Estimated by a model fitted to DFT

monoclinic HfO2, Be_i-Co_i complex by ML-predicted HSE06 hybrid DFT (remark: shallow levels aren't counted) → acceptor level (0/1-) above E_v 4.99 eV
GaN, Be_i-Ni_i complex by surrogate HSE06 hybrid DFT (remark: shallow levels aren't counted) → transition level (4+/3+) above E_v 0.06 eV